Predictions of a model fitted to DFT for materials that may not exist (not simulated directly):

cubic barium oxide (100)/orthorhombic La₃TaO₇ (100) interface / ML-r2SCAN+rVV10 with HSE06 band edges / valence band offset ΔE_v (positive if lower in La₃TaO₇) 0.61 eV
Ia-3 Dy2O3(110) on P63/mmc LiS(11-20) / ML-r2SCAN+rVV10 with HSE06 band edges (remark: 4f levels left out) / valence band offset ΔE_v (positive if lower in LiS) -1.44 eV
cubic rubidium bromide (110)/cubic tin telluride (100) interface / ML-r2SCAN+rVV10 with HSE06 band edges / valence band offset ΔE_v (positive if lower in SnTe) -3.32 eV
R-3 Ba2BiSbO6(10-14) on Im-3 IrAs3(110) / ML-r2SCAN+rVV10 with HSE06 band edges / valence band offset ΔE_v (positive if lower in IrAs₃) -1.93 eV